Approximate values: calculated results with some random noise added.

Modelling a bilayer with MoSeTe on top of MoSi2N4 (remark: this method failed a lab check: barrier for holes) with approximate r2SCAN+rVV10 with HSE06 band edges, one finds that the band offset VBM(MoSi2N4) − VBM(MoSeTe) is about -1.04 eV.
At the approximate r2SCAN level, the work per unit area to separate the interface without relaxation for ZrO2 covered by Os3Pd (remark: a learned potential made the glass) is about 1.73 J/m^2.
The approximate r2SCAN interfacial segregation energy relative to bulk InP for the C-for-As or C-for-P substitution at the heterointerface of In0.5Ga0.5As on (001)-oriented InP (2D concentration of 1.43×10¹⁴ atoms per cm²) is -0.2 eV.
Entry for Al alloyed with Sn (T = 600 K): approximate r2SCAN grain-boundary segregation free energy ΔG_seg = about -0.49 eV.
The approximate r2SCAN result for the binding energy of the complex (Ga_Al⁰ + H_i⁻ ⇌ (Ga_Al-H_i)⁻, isolated defects minus complex) of Ga on Al's site next to interstitial H in wurtzite AlN (P63mc) is 0.0 eV.
In the case of Ga-vacancy-assisted migration of Ga-site B in Ga2O3 (C2/m, no. 12, β-phase, -3 charge state), the activation barrier for 3D migration (upper bound) from approximate r2SCAN is about 3.0 eV.
The grain-boundary segregation free energy ΔG_seg for Ni alloyed with Ti (T = 900 K), according to approximate r2SCAN, is about -0.5 eV.
When a complex of Al replacing Si and a Si antisite on the C site in 4H-SiC (P63mc, no. 186) (remark: Al_Si–Si_C(+4) may not be converged) is treated with approximate HSE06, the binding energy of the complex (Al_Si⁰ + Si_C⁺ + 3 h⁺ ⇌ (Al_Si-Si_C)⁴⁺, isolated defects minus complex) is about 1.59 eV.
